# ML estimates

Ta4Ni4Si3Ga (P-43m) / ML-GGA-PBEsol / shear modulus: 93 GPa
AgCu2TeO6 (C2/c) / ML-r2SCAN meta-GGA / hole mass: 5 m_e
SrAu2Bi2 (P21/m) / ML-r2SCAN+rVV10 / formation energy: -0.5 eV per atom
Sr3Ca3ZnFeO2 (Pm-3m) / ML-r2SCAN+rVV10 / shear modulus: 35 GPa
FeSi6Pd (C2/c), (10-1) slab / ML-r2SCAN meta-GGA / adsorption energy of H by r2SCAN: -0.6 eV
orthorhombic Gd3GaO6(110)/orthorhombic FeAl6(001) interface / ML-r2SCAN+rVV10 (remark: this method failed a lab check) / work of separation: 1.7 J/m²
La0.5Y0.5ScO3–PbHf0.25Ti0.75O3 heterointerface, (001) orientation, at the in-plane lattice constant of La0.5Bi0.5Al0.25Sc0.75O3 / an ML model of a dielectric-dependent hybrid + SOC (remark: this method failed a lab check) / electron barrier from the first layer into the second: -2.8 eV
PrAlO4 (P21/c) / ML-r2SCAN meta-GGA (remark: 4f levels left out) / estimated band gap: 4.1 eV
KCdBr3 (Pnma) / ML-r2SCAN and r2SCAN+rVV10 / static dielectric constant: 8
CsTlMgF4 (P1) / ML-HSE06 hybrid DFT / estimated band gap: 5.5 eV
cubic Sr3SnO(100)/tetragonal AgGaS2(101) / ML-r2SCAN+rVV10 with HSE06 band edges (remark: this method failed a lab check) / electron barrier: 0.5 eV
La0.62In0.15Ga0.13Sn0.1Ox glass / ML-r2SCAN+rVV10 (remark: a learned potential made the glass) / Young's modulus: 86 GPa
ZrNi2Ga/Si(111) stack / ML-r2SCAN meta-GGA / interface energy: -0.2 J/m²
Th2MgAu3 (P6/mmm), neutral magnesium vacancy (V_Mg), Mg-rich / ML-r2SCAN meta-GGA / formation energy: 1.5 eV
Yb2Ru2O7 (ytterbium ruthenate) (Fd-3m), neutral oxygen vacancy (V_O), O-rich / ML-r2SCAN meta-GGA / formation energy: 3.5 eV
Nd3Au3Sb4 (I-43d), (211) slab / ML-r2SCAN+rVV10 (remark: 4f levels left out) / ionization potential: 4.4 eV